# Properties predicted by machine learning for possibly hypothetical materials (not calculations)

With ML-r2SCAN+rVV10, we obtain for YGa3 (space group Pm-3m) an E_form of -0.54 eV per atom.
With ML-r2SCAN+rVV10 with HSE06 band edges, we obtain for monolayer GaTe on CoSi2(111) (remark: this method failed a lab check) an n-type Schottky barrier of 1.27 eV.
With ML-r2SCAN, we obtain for Sr2Y3Ag (space group R-3m) a plasma energy of 2.05 eV.
With ML-r2SCAN+rVV10, we obtain for the (001) facet of titanium tantalum oxide TiTa2O7 (space group Cm) a valence band maximum below the vacuum level of 7.64 eV.
With ML-r2SCAN+U, we obtain for the gallium chromium molybdenum oxide GaCrMo2O8 (space group R3) a shear modulus of 73 GPa.
Calculations on rhombohedral MoS2(0001) deposited on Ga4GeS8(20-1) (C2/m) with ML-r2SCAN+rVV10 with HSE06 band edges yield a valence band step from the substrate to the film of 1.42 eV.
Calculations on amorphous Si18.9Al19.3Ta1.2O42.4N18.2 with ML-r2SCAN (remark: a learned potential made the glass) yield an estimated electronic gap counting tail states of 3.36 eV.
With ML-r2SCAN, we obtain for PtMo deposited on amorphous SiO2 (remark: a learned potential made the glass; this method failed a lab check) a WF_eff of 4.56 eV.
Calculations on the (10-10) facet of cerium chromium germanide CeCrGe3 (space group P6_3/mmc) with ML-r2SCAN yield a work function Φ of 4.01 eV.
With ML-r2SCAN, we obtain for an α-FeSi2 contact on Ge(111) an areal energy density of the interface of 1.58 J/m^2.
Calculations on amorphous Sr/Mg-doped SiO2 (13 cation % Sr and 6 cation % Mg) with ML-HSE06 (remark: a learned potential made the glass) yield an estimated electronic gap counting tail states of 5.52 eV.
Calculations on K12Ge3Te4Se8 (space group Fmm2) with ML-r2SCAN+rVV10 yield a CBM effective mass of 0.79 m0.
With ML-HSE06 with spin–orbit coupling, we obtain for an Al0.125Ga0.875As0.75P0.25/In0.6875Ga0.3125As0.125P0.875 heterostructure on a (001) GaP substrate (remark: this method failed a lab check) a conduction band step from the first layer to the second layer of -0.31 eV.
Calculations on amorphous Ta50Hf26Al14La10 oxide with ML-r2SCAN+rVV10 (remark: a learned potential made the glass) yield a density ρ of 7.57 g/cm³.
Calculations on amorphous nickel-zirconium-boron (53 at.% Ni, 28 at.% Zr and 19 at.% B) with ML-r2SCAN (remark: a learned potential made the glass; the modulus is about 15% above a fully relaxed glass's) yield an E-modulus of 129 GPa.
With ML-r2SCAN, we obtain for hafnium diantimonide (space group P4/nmm) an E_form of -0.39 eV per atom.
With ML-r2SCAN with HSE06 band edges, we obtain for an O vacancy defect (VO) in zirconium(IV) oxide (space group Pbca) (remark: further charges may be stable) a (1+/0) donor level above the valence band of 4.03 eV.
Calculations on the zirconium palladium gallium antimonide Zr2Pd2GaSb (space group C2/m) with ML-r2SCAN yield an estimated E_gap of 0.00 eV.
With ML-r2SCAN, we obtain for MgRhSn2 (space group Cmcm) a plasma energy of 4.24 eV.
With ML-r2SCAN, we obtain for MgTlInNiO5 (space group P63/mmc) a CBM effective mass of 0.28 m0.
Calculations on USiTe15O50 (space group Ibam) with ML-r2SCANh yield an estimated E_gap of 2.26 eV.
Calculations on PtSi on CdS(000-1) with ML-r2SCAN yield an areal energy density of the interface of 0.86 J/m^2.
With ML-r2SCAN+rVV10, we obtain for amorphous Sr-doped HfO2 (13 cation % Sr) (remark: a learned potential made the glass) an energy of formation from the elements of -3.71 eV per atom.
With ML-r2SCAN+rVV10 with HSE06 band edges, we obtain for MgS(100) deposited on SrS(100) a valence band step from the substrate to the film of -0.03 eV.